Formula	Space group	Functional	Theoretical density [g/cm3]
In13Al3	Amm2	ML-r²SCAN	6.6